Estimated by a model fitted to DFT

Compound; Method; Remark; Work of separation [J/m^2]
B35 CoSn(10-10) deposited on hexagonal ZnO(10-10); ML-estimated r²SCAN+rVV10; this method failed a lab check: work of separation; 1.53
pyrite-type PdAs2(100) deposited on emplectite BiCuS2(001); ML-estimated r²SCAN+rVV10; this method failed a lab check: work of separation; 0.86
orthorhombic Cr3C2(001) deposited on Cu3Au-type HfIr3(110); ML-estimated r²SCAN+rVV10; -; 5.37
orthorhombic ScGe(111) deposited on cubic HoTl(100); ML-estimated r²SCAN+rVV10; -; 2.28
hexagonal Nb5N6(10-10) deposited on cubic Nb3Ge(100); ML-estimated r²SCAN+rVV10; -; 4.59
orthorhombic PdGe(011) deposited on body-centered cubic V(111); ML-estimated r²SCAN+rVV10; -; 4.03
TiSi2(010) (Fddd) deposited on tetragonal TaAs(103); ML-estimated r²SCAN+rVV10; -; 2.08
cubic perovskite-type KTaO3(110)/V(110) interface; ML-estimated r²SCAN+rVV10; this method failed a lab check: a work of adhesion's change between two substrates; 2.29
cubic V3Ge(100) deposited on face-centered cubic Au(100); ML-estimated r²SCAN+rVV10; -; 3.33
CsCl-type TbMg(100) deposited on tetragonal Hf5Te4(110); ML-estimated r²SCAN+rVV10; -; 1.88
Pm-3n Mo3Ge(100) on P63/mmc Os(0001); ML-estimated r²SCAN+rVV10; -; 4.7
tetragonal Zr3Si(100) deposited on D03 LaMg3(110); ML-estimated r²SCAN+rVV10; -; 2.3